Estimated by a model fitted to DFT

{"compound": "monoclinic HfO2", "system": "complex of an Al_Hf substitution and a Mn atom at an interstitial site", "method": "ML-predicted HSE06", "remark": "shallow levels aren't counted", "0/-1 level, VBM-referenced [eV]": 3.94}
{"compound": "rhombohedral LaAlO3", "system": "calcium in place of one aluminum atom paired with a hafnium atom occupying an aluminum site", "method": "surrogate HSE06", "remark": "shallow levels aren't counted", "position of the +2/+1 level above the VBM [eV]": 0.37}
{"compound": "wurtzite GaN", "system": "N_Ga-V_N pair", "method": "ML-HSE06", "remark": "shallow levels aren't counted", "transition level above valence band (+1/0) [eV]": 1.97}
{"compound": "zinc-blende GaAs", "system": "vacant Ga site adjacent to the Cr_i defect", "method": "surrogate HSE06", "remark": "shallow levels aren't counted", "E(-1/-2) − E_VBM [eV]": 1.11}